Machine-learning estimates, not calculations

estimated r²SCAN+rVV10 run on GeSe (001) (Pnma) grown on Cu₃NbSe₄ (100) (P4̄3m) finished: ideal work of separation (W_sep) = 0.47 J m-2
estimated r²SCAN+rVV10 run on NiAl (110) (Pm3̄m) grown on SrPd₂ (110) (Fd3̄m) finished: ideal work of separation (W_sep) = 2.73 J m-2
estimated r²SCAN+rVV10 run on YAg (110) (Pm3̄m) grown on Ga₄GeO₈ (201̄) (C2/m) (remark: this method failed a lab check: work of separation) finished: ideal work of separation (W_sep) = 1.33 J m-2
estimated r²SCAN+rVV10 run on ZrMo₂ (100) (Fd3̄m) grown on Sr₂TiO₄ (001) (I4/mmm) (remark: this method failed a lab check: work of separation) finished: ideal work of separation (W_sep) = 1.88 J m-2
estimated r²SCAN+rVV10 run on I4/mcm W5Si3(110) on R-3m Bi(01-12) finished: ideal work of separation (W_sep) = 2.19 J m-2
estimated r²SCAN+rVV10 run on rutile-type SiO₂ (100) with a Ta (110) overlayer (remark: this method failed a lab check: a work of adhesion's change between two substrates) finished: separation work = 1.37 J m-2
estimated r²SCAN+rVV10 run on TbMg (100) (Pm3̄m) grown on La₃TaO₇ (100) (Cmcm) (remark: this method failed a lab check: work of separation) finished: ideal work of separation (W_sep) = 1.63 J m-2
estimated r²SCAN+rVV10 run on HgCdTe₂ (001) (P4̄m2) [zincblende (100)] grown on BaSe (100) (Fm3̄m) finished: ideal work of separation (W_sep) = 0.48 J m-2